* PdGa on top of Ga<sub>2</sub>AsP (110): ML-r2SCAN meta-GGA interface energy 1.0 J/m²
* Dy on top of InAs (100): ML-r2SCAN meta-GGA interface energy -3.3 J/m²
* AgZn on top of CdS (10-10): ML-r2SCAN meta-GGA interface energy 0.5 J/m²
* VNi<sub>3</sub> on top of ZnSe (001): ML-r2SCAN meta-GGA interface energy 1.3 J/m²
* Ag<sub>3</sub>In on top of Si (100): ML-r2SCAN meta-GGA interface energy 0.9 J/m²
* ScCo on top of CdZnTe<sub>2</sub> (001): ML-r2SCAN meta-GGA interface energy 0.1 J/m²
* TiAl on BP(110): ML-r2SCAN meta-GGA interface energy 0.8 J/m²
* ScCo on 6H-SiC(000-1): ML-r2SCAN meta-GGA interface energy 1.5 J/m²